Surrogate-model predictions

| formula | symmetry | case | theory | result |
|---|---|---|---|---|
| quartz (SiO<sub>2</sub>) | P3<sub>2</sub>21 | N–Be defect pair (N<sub>O</sub>–Be<sub>i</sub>) | ML-HSE06 | complex binding energy (> 0 is attractive) for (N<sub>O</sub>–Be<sub>i</sub>)<sup>2+</sup> formed from N<sub>O</sub><sup>0</sup> + Be<sub>i</sub><sup>2+</sup> 0.63 eV |
| AlN | - | Ag–Na defect pair (Ag<sub>Al</sub>–Na<sub>i</sub>) | ML-HSE06 | complex binding energy (> 0 is attractive) for (Ag<sub>Al</sub>–Na<sub>i</sub>)<sup>-</sup> formed from Ag<sub>Al</sub><sup>2-</sup> + Na<sub>i</sub><sup>+</sup> 1.6 eV |